Calculated results with some random noise added

low quartz (silicon dioxide), As–vacancy complex (As(Si)–Va(O)) by approximate HSE06 → Eb (neutral pair from neutral constituents, positive means attraction) 2.15 eV
HfZrO4 (Pc), Mg on Hf's site next to a vacancy of O, an ordered alloy by approximate HSE06 → Eb ((Mg(Hf)–Va(O))⁻² formed from Mg(Hf)⁻² + Va(O)⁰, positive means attraction) 0.14 eV
α-Al2O3 (R-3c), Zn on Al's site next to interstitial Cu by approximate HSE06 (remark: Zn_Al–Cu_i can rearrange into a lower defect) → Eb (neutral pair from neutral constituents, positive means attraction) 7.41 eV
β-Ga2O3 (C2/m), C on O's site next to In on Ga's site by approximate HSE06 → Eb ((C(O)–In(Ga))⁺³ formed from C(O)⁺³ + In(Ga)⁰, positive means attraction) -0.09 eV
hexagonal boron nitride, C–vacancy complex (C(B)–Va(B)) by approximate HSE06 (remark: v_B can rearrange into a lower defect) → Eb (neutral pair from neutral constituents, positive means attraction) 3.33 eV
monoclinic hafnium dioxide (No. 14), Ca–N complex (Ca(Hf)–N(O)) by approximate HSE06 (remark: the host may rearrange around N_O(+3)) → Eb ((Ca(Hf)–N(O))⁺¹ formed from Ca(Hf)⁻² + N(O)⁺³, positive means attraction) 2.31 eV
2H-tungsten diselenide (No. 194), selenium–tungsten divacancy (Va(Se)–Va(W)) by approximate HSE06 (remark: the host may rearrange around v_Se–v_W(-2)) → Eb ((Va(Se)–Va(W))⁻² formed from Va(Se)⁰ + Va(W)⁻², positive means attraction) 1.58 eV
wurtzite gallium(III) nitride, vacancy–F complex (Va(Ga)–Fᵢ) by approximate HSE06 (remark: v_Ga–F_i(-4) may not be converged; v_Ga–F_i can rearrange into a lower defect; F_i can rearrange into a lower defect) → Eb ((Va(Ga)–Fᵢ)⁻⁴ formed from Va(Ga)⁻³ + Fᵢ⁻¹, positive means attraction) -0.38 eV
diamond cubic Si (Fd-3m), Pt on Si's site next to interstitial H by approximate HSE06 → Eb ((Pt(Si)–Hᵢ)⁻¹ formed from Pt(Si)⁰ + Hᵢ⁻¹, positive means attraction) 1.94 eV
CuAu-I ordered As₂GaIn (No. 115), Si–vacancy complex (Si(In)–Va(In)), an ordered alloy by approximate HSE06 (remark: v_In can rearrange into a lower defect) → Eb ((Si(In)–Va(In))⁻² formed from Si(In)⁺¹ + Va(In)⁻² + e⁻, positive means attraction) 0.85 eV
bixbyite In2O3 (Ia-3), Si on In's site next to interstitial F by approximate HSE06 (remark: Si_In–F_i(0) is lower with its parts further apart; Si_In–F_i can rearrange into a lower defect; F_i can rearrange into a lower defect) → Eb ((Si(In)–Fᵢ)⁰ formed from Si(In)⁺¹ + Fᵢ⁻¹, positive means attraction) 0.64 eV
wurtzite AlN (P63mc), Ca on Al's site next to Zn on Al's site by approximate HSE06 → Eb (Fermi energy at the conduction band edge, positive means attraction) -0.48 eV
4H-SiC (P63mc), Mg on Si's site next to O on C's site by approximate HSE06 → Eb ((Mg(Si)–O(C))⁺¹ formed from Mg(Si)⁻¹ + O(C)⁺², positive means attraction) 2.95 eV
hafnium orthosilicate (No. 141), P–Ti complex (P(Si)–Ti(Hf)) by approximate HSE06 → Eb ((P(Si)–Ti(Hf))⁻¹ formed from P(Si)⁺¹ + Ti(Hf)⁻², positive means attraction) 0.9 eV
2H-MoS2 (P63/mmc), N on S's site next to Re on Mo's site by approximate HSE06 (remark: the donor level of Re_Mo is probably too deep) → Eb (neutral pair from neutral constituents, positive means attraction) 1.52 eV
rhombohedral perovskite lanthanum aluminum oxide, Sr–Sr complex (Sr(La)–Sr(La)) by approximate HSE06 → Eb ((Sr(La)–Sr(La))⁰ formed from Sr(La)⁰ + Sr(La)⁰, positive means attraction) 0.22 eV
wurtzite zinc(II) oxide, Ag–Na complex (Ag(Zn)–Na(Zn)) by approximate HSE06 (remark: a level of Na_Zn may be missing) → Eb ((Ag(Zn)–Na(Zn))⁰ formed from Ag(Zn)⁺¹ + Na(Zn)⁻¹, positive means attraction) 0.06 eV
sinoite (disilicon dinitride oxide), Al–F complex (Al(Si)–F(O)) by approximate HSE06 → Eb (Fermi energy at the valence band edge, positive means attraction) 0.57 eV
monoclinic ZrO2 (P21/c), Al on Zr's site next to F on O's site by approximate HSE06 → Eb (neutral pair from neutral constituents, positive means attraction) 4.67 eV
ZB gallium(III) arsenide, Zn–Li complex (Zn(Ga)–Liᵢ) by approximate HSE06 → Eb ((Zn(Ga)–Liᵢ)⁰ formed from Zn(Ga)⁻¹ + Liᵢ⁺¹, positive means attraction) 0.05 eV
tetragonal strontium titanium oxide (No. 140), Na–Nb complex (Na(Sr)–Nb(Ti)) by approximate HSE06 (remark: sensitive to the host's soft mode; the perfect host can distort, which the reference lacks) → Eb (Fermi level at the host's own trapped hole's level, positive means attraction) 0.03 eV